Machine-learning estimates, not calculations

film of orthorhombic Nb₂C(100) on cubic Ni₃Ge(100) by surrogate r2SCAN+rVV10 => interface separation energy 4.68 J/m^2
I4/mmm Pa(101) on P4/mmm CuAu(110) by surrogate r2SCAN+rVV10 => interface separation energy 3.57 J/m^2
film of cubic MgAu(100) on tetragonal CoPt(100) by surrogate r2SCAN+rVV10 => interface separation energy 3.62 J/m^2
film of orthorhombic YSi(001) on CrB-type NiB(010) by surrogate r2SCAN+rVV10 => interface separation energy 2.24 J/m^2
film of tetragonal MoO₂(101) on rhombohedral KDyS₂(101̄4) by surrogate r2SCAN+rVV10 (remark: this method failed a lab check: work of separation) => interface separation energy 0.99 J/m^2
Pnma NiSi(001) on Fd-3m YIr2(100) by surrogate r2SCAN+rVV10 => interface separation energy 4.59 J/m^2
P-421m BaS3(100) on R-3m RbLuSe2(0001) by surrogate r2SCAN+rVV10 => interface separation energy 0.5 J/m^2
film of cubic GaAs(100) on cubic TiCoSb(110) by surrogate r2SCAN+rVV10 => interface separation energy 1.83 J/m^2
film of cubic Rb₂Se(110) on orthorhombic Sr₂Nb₂O₇(010) by surrogate r2SCAN+rVV10 => interface separation energy 0.7 J/m^2
film of monoclinic MoO₂(010) on NaCl-type HoS(100) by surrogate r2SCAN+rVV10 => interface separation energy 1.93 J/m^2
film of cubic CoSi₂(110) on cubic SiC₂N₄(110) by surrogate r2SCAN+rVV10 (remark: this method failed a lab check: work of separation) => interface separation energy 0.75 J/m^2
film of monoclinic CoGe(001) on anti-ThCr2Si2-type Gd₂BiO₂(101) by surrogate r2SCAN+rVV10 => interface separation energy 2.03 J/m^2
Fm-3m CdF2(111) on Pnnm Bi2O2S(110) by surrogate r2SCAN+rVV10 => interface separation energy 0.44 J/m^2
P21/m HfTe3(001) on Im-3m K(100) by surrogate r2SCAN+rVV10 => interface separation energy 1.01 J/m^2
NiAl(110) on W-ended WC(0001) (tungsten carbide structure) by surrogate r2SCAN+rVV10 (remark: this method has passed no lab check, and failed one on pairs that react) => work of interfacial separation per unit area 4.41 J/m^2
film of tetragonal Zr₃Te(110) on B2 LiTl(110) by surrogate r2SCAN+rVV10 => interface separation energy 2.28 J/m^2